Q: What does ML-HSE06 give for GeNBr [Cmc2₁]?
A: The estimated Eg^SOC is 3.39 eV.